{"compound": "FrNiCl3", "space_group": "#194", "system": "calculated at 300 K", "method": "ML-r2SCAN+U+rVV10", "monoisotopic lattice thermal conductivity [W/(m K)]": 2.0}
{"compound": "La2ScVO6", "space_group": "#14", "system": "calculated at 300 K", "method": "ML-r2SCAN+U", "monoisotopic lattice thermal conductivity [W/(m K)]": 5}
{"compound": "NaInTe2", "space_group": "I4/mcm", "system": "temperature: 300", "method": "ML-r2SCAN+rVV10", "directionally averaged lattice thermal conductivity κl at room temperature for a monoisotopic composition (Peierls–Boltzmann equation, r2SCAN) [W/(m K)]": 0.8}
{"compound": "TlTi3TaO9", "space_group": "P-6c2", "system": "at 300 K", "method": "ML-r²SCAN", "monoisotopic lattice thermal conductivity [W/(m K)]": 1.5}
{"compound": "Bi4HgSe7", "space_group": "#56", "system": "temperature: 300", "method": "ML-r²SCAN", "directionally averaged lattice thermal conductivity κl at room temperature for a monoisotopic composition (Peierls–Boltzmann equation, r2SCAN) [W/(m K)]": 0.6}
{"compound": "Sn2HgAs2O2", "space_group": "#166", "system": "calculated at 300 K", "method": "ML-r2SCAN+rVV10", "monoisotopic lattice thermal conductivity [W/(m K)]": 5}
{"compound": "Ca3LaIrO6", "space_group": "#9", "system": "calculated at 300 K", "method": "ML-r²SCAN", "monoisotopic lattice thermal conductivity [W/(m K)]": 2.4}
{"compound": "Cs4Sr3Tl6Mo4O20", "space_group": "#74", "system": "calculated at 300 K", "method": "ML-r2SCAN+rVV10", "monoisotopic lattice thermal conductivity [W/(m K)]": 0.6}
{"compound": "AgScMo2O8", "space_group": "#15", "system": "calculated at 300 K", "method": "ML-r²SCAN", "monoisotopic lattice thermal conductivity [W/(m K)]": 2.2}
{"compound": "Al4GeSb2Se", "space_group": "#82", "system": "temperature: 300", "method": "ML-r²SCAN", "directionally averaged lattice thermal conductivity κl at room temperature for a monoisotopic composition (Peierls–Boltzmann equation, r2SCAN) [W/(m K)]": 23}
{"compound": "CsLiGd2S4", "space_group": "Cmcm", "method": "ML-r2SCAN+rVV10", "directionally averaged lattice thermal conductivity κl at room temperature for a monoisotopic composition (Peierls–Boltzmann equation, r2SCAN) [W/(m K)]": 3.2}
{"compound": "LaCeH2O2", "space_group": "#1", "system": "temperature: 300", "method": "ML-r²SCAN", "directionally averaged lattice thermal conductivity κl at room temperature for a monoisotopic composition (Peierls–Boltzmann equation, r2SCAN) [W/(m K)]": 7}